Surrogate-model predictions

ML-predicted r²SCAN+rVV10 gives Hf(0001) on ZrSiO4(100) (zircon structure) (remark: this method failed a lab check: a work of adhesion's change between two substrates) a work of separation of 1.83 J m⁻².
ML-predicted r²SCAN+rVV10 gives the cubic SnF3 (100)/SnSe (010) [Cmcm] interface a work of separation of 0.21 J m⁻².
ML-predicted r²SCAN+rVV10 predicts that the rhombohedral KPrS2 (0001)/tetragonal AgInSe2 (101) interface has a work of separation of 0.4 J m⁻².
ML-predicted r²SCAN+rVV10 predicts that the cubic Al (110)/TaN (10-10) [P-6m2] interface has a work of separation of 2.25 J m⁻².